Values estimated by a neural network for possibly hypothetical materials (not simulated directly).

When a H interstitial in MgGa$_2$SiN$_4$ (#121) (in the growth that favours it most) is calculated with ML-r2SCAN with HSE06 band edges (remark: further charges may be stable), the defect formation enthalpy with the Fermi energy at midgap is 1.61 eV. We ran ML-HSE06, on the structure from r2SCAN on LiB$_2$FeSe$_6$ (#7) and found that its optical dielectric constant is 9.2.